This document contains no calculations or measurements, only machine-learned estimates of what each named method would give. Some random noise has been added.

As for P on O's site next to P on O's site in wurtzite BeO (P63mc), the binding energy (positive if they attract) (between neutral defects) with estimated HSE06 comes out at 3.2 eV.
Method: estimated HSE06; property: pairing energy (> 0 is attractive) for neutral defects; structure: a Cl interstitial adjacent to a Ni interstitial in B1 MgO; value: about 5.5 eV.
For hafnium at the silicon position complexed with sodium at the nitrogen position (Hf_Si–Na_N) in sinoite (disilicon dinitride oxide), estimated HSE06 gives the association energy (neutral pair from neutral constituents, isolated defects minus complex) as about 1.1 eV.
Going by estimated HSE06, the binding energy (positive if they attract) (between neutral defects) for a defect pair of a substitutional Ti impurity at the W site and an Ag interstitial defect in 2H-tungsten disulfide (No. 194) should be about 1.38 eV.
Within the estimated HSE06 approximation, the complex binding energy (> 0 is attractive) for neutral defects for gallium-site beryllium complexed with lithium at an interstitial site in beta-Ga₂O₃ (C2/m) takes the value about 4.1 eV.
Note on the tellurium-zirconium pair (Te_{O}–Zr_{i}) in o-hafnium(IV) oxide (No. 29): pair binding energy for neutral pair from neutral constituents (positive if bound) with estimated HSE06 is about 0.6 eV.
The estimated HSE06 data give the complex binding energy (neutral pair from neutral constituents, > 0 is attractive) for the (H_i–In_Mo) defect complex in 2H-molybdenum(IV) sulfide as 1.4 eV.
The binding energy (positive if they attract) (between neutral defects) that estimated HSE06 assigns to the Sb_O-H_i complex in wurtzite BeO (P63mc, hexagonal) is 4.3 eV.
With the estimated HSE06 functional, the binding energy (positive if they attract) (between neutral defects) for the Mn–N complex (Mn_i–N_i) in theta-Al2O3 works out to 6.0 eV.
Note on the (H_{i} + Nb_{Ga}) complex in GaAs (gallium arsenide): binding energy E_b (positive means attraction) for neutral defects with estimated HSE06 is 1.5 eV.
As for a pair made of an interstitial Zr atom and an interstitial Hf atom (Zr_i–Hf_i) in MgO (Fm-3m), the pairing energy for neutral defects (positive means attraction) with estimated HSE06 comes out at 3.9 eV.
In the estimated HSE06 description of the Ta–Pd complex (Ta_i–Pd_Cd) in CdTe (cadmium telluride), the association energy (positive if bound) for neutral defects is 2.3 eV.
